Predictions of a model fitted to DFT for real and hypothetical materials

ML-HSE06 hybrid DFT gives amorphous silicon magnesium oxynitride (Si<sub>0.59</sub>Mg<sub>0.41</sub>O<sub>0.932</sub>N<sub>0.439</sub>) (remark: a learned potential made the glass) an estimated bandgap with tail states of 4.3 eV.